Properties predicted by machine learning for real and hypothetical materials

Crystal, Space group, Case, Method, Remark, Result
Cd5Sb10Se6S10O4, "P-1, No. 2", -, ML-r²SCAN and r²SCAN+rVV10, -, electronic part of the relative permittivity (εel) 9.4
MgIrCuAl, "F-43m, No. 216", -, ML-HSE06, -, estimated E_gap 0.00 eV
NiZrTeO6, "P-31c, No. 163", -, ML-r²SCAN+U, -, shear modulus μ 64 GPa
Ba3Ca2Hf2N6, "C2/c, No. 15", vacant N site, ML-r²SCAN with HSE06 band edges, further charges may be stable, (+/0) charge transition level above the VBM 2.32 eV